Values estimated by a neural network (not calculations):

[ML-r²SCAN] NbBBi (space group Cmcm, orthorhombic) (remark: without LO-TO splitting): top optical phonon = 753 cm-1
[ML-r2SCAN+rVV10] ScVO4(100) grown on CuGaS2(101) (remark: this method failed a lab check): work of separation = 0.57 J/m²
[ML-r2SCAN with hybrid band edges] amorphous GeBeO3 on GaN (remark: a learned potential made the glass; this method failed a lab check): electron barrier = 1.68 eV
[ML-r²SCAN] Hf5Sn2C3 (space group R-3m), (11-20) surface: work function = 3.45 eV